Values estimated by a neural network for real and hypothetical materials (not first-principles results).

trigonal Pd3P2S8 (0001) deposited on cubic RuSe2 (100), coincidence cell 2; ML-r²SCAN+rVV10 with HSE06 band edges; valence band offset (Pd3P2S8 relative to RuSe2) -1.0 eV
AgMnScSe6Sn [P4/nmm]; ML-r²SCAN+rVV10; predicted energy band gap 0.0 eV